Machine-learning estimates, not calculations

formula; method; remark; result
ThRh₃(100) [Pm3̄m] on a NiS(112̄0) [R3m] substrate; ML-predicted r2SCAN+rVV10; -; work per unit area to separate the interface into two free surfaces 3.27 J m-2
TiAlN₂(001) [P4/mmm] [rock salt (100)] on an Al(111) [Fm3̄m] substrate; ML-predicted r2SCAN+rVV10; -; work per unit area to separate the interface into two free surfaces 1.79 J m-2
ScAl₃(110) [Pm3̄m] on an Ag₃PO₄(110) [P4̄3n] substrate; ML-predicted r2SCAN+rVV10; this method failed a lab check: work of separation; work per unit area to separate the interface into two free surfaces 3.32 J m-2
Nb₅Te₄(110) [I4/m] on a CdSe(112̄0) [P6₃mc] substrate; ML-predicted r2SCAN+rVV10; this method failed a lab check: work of separation; work per unit area to separate the interface into two free surfaces 0.4 J m-2
Ni₃Sn₄(100) [C2/m] on an Al(110) [Fm3̄m] substrate; ML-predicted r2SCAN+rVV10; -; work per unit area to separate the interface into two free surfaces 2.78 J m-2
Pm-3m RuAl(110) on Pna21 MgSiN2(010); ML-predicted r2SCAN+rVV10; this method failed a lab check: work of separation; work per unit area to separate the interface into two free surfaces 2.26 J m-2
Mo(110) bonded to IrSi(011); ML-predicted r2SCAN+rVV10; this method has passed no lab check, and failed one on pairs that react; reversible work per unit area to separate the interface into two free surfaces 4.19 J m-2
ErMg(110) [Pm3̄m] on a SrMg(110) [Pm3̄m] substrate; ML-predicted r2SCAN+rVV10; -; work per unit area to separate the interface into two free surfaces 1.47 J m-2